Values estimated by a neural network for materials that may not exist:

With ML-HSE06, we obtain for CsNa2Li3Be3H12 [P1] an estimated VBM–CBM gap of 5.5 eV.

Calculations on the neutral Pa vacancy in Au4Pa3Ge4 [Immm] (at the Pa-rich extreme) with ML-r²SCAN yield an E_form of 2.3 eV.

Calculations on MgNiAu2O6 [C2/c] with ML-r²SCAN yield an estimated VBM–CBM gap of 0.4 eV.

With ML-r2SCAN+rVV10, we obtain for amorphous Ge0.8In0.2O1.9 (remark: a learned potential made the glass) a dens. of 4.5 g cm⁻³.

With ML-r2SCAN+rVV10, we obtain for Cs4LiZr2Br11Cl2 [P1] (remark: without LO-TO splitting) a highest optical phonon frequency at Γ of 330 cm^-1.

With ML-r2SCAN+rVV10, we obtain for amorphous Te0.63Ta0.33Zr0.04O2.17 (remark: a learned potential made the glass) a dens. of 6.2 g cm⁻³.

Calculations on Ag(001) on top of Ta2C(0001) with ML-r2SCAN+rVV10 (remark: this method failed a lab check) yield a reversible work per unit area to separate the interface into two free surfaces of 3.3 J/m^2.

With ML-r²SCAN, we obtain for the amorphous HfO2/FeGa interface, with 4.5 interfacial O atoms per nm² (remark: a learned potential made the glass; this method failed a lab check) a gate electrode EWF of 4.5 eV.

Calculations on BaPd3Si [Imma] with ML-r²SCAN yield a formation energy per atom of -0.7 eV atom⁻¹.

With ML-r2SCAN+rVV10, we obtain for Fm-3m SrF2(110) on P-4m2 AlInAs2(001) [zincblende (100)] (remark: this method failed a lab check) a work per unit area to separate the interface into two free surfaces of 0.6 J/m^2.

With ML-r2SCAN+U, we obtain for the neutral Ba vacancy in V8BaO21 [P-1] (at the Ba-rich extreme) an E_form of 10.6 eV.

With ML-r2SCAN with HSE06 band edges, we obtain for the TiGa3–CdZnTe2(001) interface (remark: this method failed a lab check) a φ_Bn of 0.7 eV.

Calculations on La2GeI2(0001) deposited on ErAuSn(110) with ML-r2SCAN+rVV10 with HSE06 band edges (remark: 4f levels left out) yield a valence band offset (La2GeI2 relative to ErAuSn) of -0.8 eV.

With ML-r²SCAN, we obtain for the (100) surface of BiCu5Y2 [P21/m] an E_vac − E_F of 3.6 eV.

Calculations on Zr3Fe2SnRh6O20 [R3m] with ML-r2SCAN0 yield a static ε_r of 15.

Calculations on Ta2Ti4Po3Pd3C3 [R3] with ML-r²SCAN yield a G-modulus of 49 GPa.

With ML-r²SCAN, we obtain for the (010) surface of Mo2Sn2KCsO7 [Imm2] an E_surf of 0.2 J/m^2.

With ML-r²SCAN, we obtain for PdBa2H6 [Fm-3m] an isotope-pure κ_ph at T = 300 K, averaged over directions (BTE, r2SCAN) of 6 W/m·K.

With ML-r2SCAN+rVV10, we obtain for amorphous lanthanum aluminum oxynitride (La0.65Al0.35O0.863N0.425) (remark: a learned potential made the glass) an elastic modulus of 88 GPa.

With ML-r2SCAN+rVV10, we obtain for the (01-18) surface of PtBrCl [R-3m] (from the bulk band edges) a VBM depth below vacuum of 6.3 eV.

Calculations on NiCu2Zn2 [C2/m] with ML-r²SCAN yield a bulk modulus B_0 of 151 GPa.

Calculations on SrLu2Te4 [Pnma] with ML-r2SCAN+rVV10 yield a bulk modulus B_0 of 46 GPa.

Calculations on Eu substituting for Ag in InAgS2 [P63mc] (Δμ at the growth limit of lowest defect ΔH_f) with ML-r2SCAN+rVV10 with HSE06 band edges (remark: further charges may be stable) yield a formation energy for E_F in the middle of the band gap of 0.8 eV.

With ML-r2SCAN+rVV10, we obtain for TmAu(111) on top of Ti(0001) (remark: this method failed a lab check) a work per unit area to separate the interface into two free surfaces of 3.0 J/m^2.